Surrogate-model predictions

{"formula": "wurtzite GaN", "case": "P on N's site next to Sn on Ga's site", "xc": "ML-HSE06", "fixed-charge binding energy for P_N(0) + Sn_Ga(+1) → P_N–Sn_Ga(+1) [eV]": -0.06}
{"formula": "4H-SiC", "case": "complex of Sn on the Si sublattice and Ta substituting for Si at nearest-neighbour separation", "xc": "ML-HSE06", "equilibrium binding energy at the valence band's top [eV]": 0}
{"formula": "2H-WS2", "case": "extra Cu atom between lattice sites with Se on the S sublattice as its nearest neighbour", "xc": "surrogate HSE06", "energy released by the reaction Se_S(0) + Cu_i(+1) → Se_S–Cu_i(+1) [eV]": 0}
{"formula": "wurtzite AlN", "case": "As_Al substitution next to germanium on the aluminum site", "xc": "surrogate HSE06", "binding energy (positive if they attract) (As_Al(+2) + Ge_Al(+1) → As_Al–Ge_Al(+3)) [eV]": -1.11}
{"formula": "monoclinic HfO2", "case": "Ba on Hf's site next to interstitial N", "xc": "ML-predicted HSE06", "binding energy of the pair in charge state +3 [eV]": 1.14}
{"formula": "monoclinic ZrO2", "case": "nearest-neighbor pair of a F atom at an interstitial site and substitutional I on the O sublattice", "xc": "estimated HSE06", "binding energy of the complex formed via I_O(-1) + F_i(-1) → I_O–F_i(-2) [eV]": 0.62}
{"formula": "hexagonal La2O3", "case": "nearest-neighbour pair of the Ba_La substitutional defect and a single W atom replacing La", "xc": "estimated HSE06", "pair binding energy at total charge -2 [eV]": 0.1}
{"formula": "rutile TiO2", "case": "complex of C replacing a Ti atom and Y on the Ti site", "xc": "ML-predicted HSE06", "fixed-charge binding energy (q = 0) [eV]": 0.62}
{"formula": "InGaZnO4", "sg": "P2/m", "case": "substitutional Nb on the In sublattice paired with a Sn atom occupying an In site, an ordered alloy", "xc": "ML-HSE06", "binding energy (positive if they attract) (Nb_In(+2) + Sn_In(+1) → Nb_In–Sn_In(+3)) [eV]": -0.57}
{"formula": "β-Si3N4", "case": "Mg occupying one Si site directly beside the Y-on-Si substitution", "xc": "ML-HSE06", "pair binding energy at total charge -1 [eV]": 0.64}
{"formula": "rhombohedral LaAlO3", "case": "As on O's site next to a vacancy of O", "xc": "surrogate HSE06", "binding energy (Fermi level at the conduction band's bottom) [eV]": 0.6}
{"formula": "bixbyite In2O3", "case": "Na_i defect next to a single Al atom replacing In", "xc": "ML-estimated HSE06", "energy gain upon Al_In(0) + Na_i(+1) → Al_In–Na_i(+1) [eV]": 0.22}
{"formula": "h-BN", "sg": "P63/mmc", "case": "N_B-P_N pair", "xc": "ML-predicted HSE06", "binding energy associated with N_B(0) + P_N(0) → N_B–P_N(0) [eV]": 2.86}
{"formula": "alpha-quartz SiO2", "case": "P_O-H_i pair", "xc": "estimated HSE06", "binding energy (positive if they attract) (P_O(+2) + H_i(+1) → P_O–H_i(+3)) [eV]": -0.81}
{"formula": "cubic GaSb", "case": "C_Sb-Li_i complex", "xc": "estimated HSE06", "complex binding energy with E_F at the valence band's top [eV]": 0.21}
{"formula": "zinc-blende GaP", "case": "In in place of one Ga atom next to an O interstitial", "xc": "ML-predicted HSE06", "binding energy of the complex formed via In_Ga(0) + O_i(0) → In_Ga–O_i(0) [eV]": -0.04}
{"formula": "α-Al2O3", "case": "calcium replacing an aluminum atom next to a Si_O substitution", "xc": "surrogate HSE06", "binding energy associated with Ca_Al(-1) + Si_O(+4) → Ca_Al–Si_O(+3) [eV]": 3.3}
{"formula": "beta-Ga2O3", "case": "interstitial C atom and the F_O substitutional defect side by side", "xc": "ML-HSE06", "binding energy (Fermi level at the conduction band's bottom) [eV]": 0.44}
{"formula": "rutile SnO2", "sg": "P42/mnm", "case": "nearest-neighbour pair of N on the O sublattice and the B_Sn substitutional defect", "xc": "ML-predicted HSE06", "binding energy evaluated at the valence band's top [eV]": 3.01}
{"formula": "B1 MgO", "case": "Mn-on-Mg substitution next to Na at a site normally held by Mg", "xc": "surrogate HSE06", "stabilization energy of the pair in Mn_Mg(+2) + Na_Mg(-1) → Mn_Mg–Na_Mg(+1) [eV]": 0.94}
{"formula": "cubic diamond (C)", "case": "extra C atom between lattice sites adjacent to the Cl_i defect", "xc": "ML-predicted HSE06", "binding energy of the -1 complex [eV]": 4.84}
{"formula": "zinc-blende InP", "sg": "F-43m", "case": "substitutional F on the P site next to C at a site normally held by P", "xc": "surrogate HSE06", "binding energy for E_F pinned at the conduction band's bottom [eV]": 0.24}
{"formula": "molybdenite (MoS2)", "sg": "P63/mmc", "case": "Hf_Mo-Ti_Mo complex", "xc": "estimated HSE06", "binding energy at E_F = mid-gap [eV]": -0.31}
{"formula": "c-Si", "case": "N on the Si sublattice in the first coordination shell of one Li atom in an interstitial position", "xc": "ML-HSE06", "pair binding energy for a Fermi level at mid-gap [eV]": 0.88}